Estimated by a model fitted to DFT

zinc blende AlAs (space group F-43m), N diffusing interstitially, +1 charge state by ML-predicted HSE06 => migration barrier 1.78 eV
hafnon (HfSiO4), Na-P pair (Na_Si–P_Si) by ML-predicted HSE06 => binding energy Eb ((Na_Si-P_Si)^{0} from Na_Si^{1-} + P_Si^{1+}, energy released on pairing) 0.69 eV
h-BN (space group P6_3/mmc), F-O pair (F_N–O_N) by estimated HSE06 (remark: shallow levels aren't counted) => (2+/1+) double donor level above the valence band 1.75 eV
wurtzite BeO, C-F pair (C_Be–F_i) by estimated HSE06 (remark: shallow levels aren't counted) => (1+/1-) transition level above the valence band 5.84 eV
HfZrO4 (space group Pc), F on O's site next to Na on Zr's site, an ordered alloy by ML-predicted HSE06 (remark: shallow levels aren't counted) => (1+/0) donor level above the valence band 0.74 eV
monoclinic HfO2, Sn-H pair (Sn_Hf–H_i) by ML-estimated HSE06 => binding energy Eb (Fermi level at the host's own trapped hole's level, energy released on pairing) 0.05 eV
diamond cubic Si, defect pair of substitutional P and interstitial vanadium by ML-predicted HSE06 (remark: shallow levels aren't counted) => (1+/0) donor level above the valence band 0.82 eV
rock salt MgO (space group Fm-3m), As diffusing interstitially, neutral by estimated r2SCAN => migration barrier 0.78 eV